## NaBa4YIr2O12 (space group R-3m)
ML-HSE results
electronic part of the relative permittivity (εel): 5.12

## ordered Na0.4Li0.6MgVO4 (space group P212121)
ML-r²SCAN results
electronic part of the relative permittivity (εel): 3.32

## Y8Ga2Se2S15 (space group C2/m)
ML-r²SCAN and r²SCAN+rVV10 results
electronic part of the relative permittivity (εel): 6.48

## Sc2WN4 (space group Fddd)
ML-r²SCAN results
ion-clamped dielectric constant (r²SCAN): 7.92

## KCuZnF6 (space group Imma)
ML-r²SCANh results
electronic part of the relative permittivity (εel): 2.64

## KMnCrF6 (space group P-31c)
ML-r²SCAN+U and HSE06 results
electronic part of the relative permittivity (εel): 2.06

## BaLaScZrO6 (space group C2/m)
ML-r²SCAN results
electronic part of the relative permittivity (εel): 4.56

## CeGeO3 (space group R-3)
ML-r²SCANh results
electronic part of the relative permittivity (εel): 5.18

## BiSbO4 (bismuth antimonate) (space group I41md)
ML-r²SCAN results
electronic part of the relative permittivity (εel): 5.19

## ZnS2O6F2 (space group P-3)
ML-HSE results
electronic part of the relative permittivity (εel): 2.25

## ZnSn(BO3)2 (space group R-3)
ML-r²SCANh results
electronic part of the relative permittivity (εel): 3.33

## CsBaBiTeO6 (space group F-43m)
ML-r²SCAN and HSE06 results
electronic part of the relative permittivity (εel): 4.63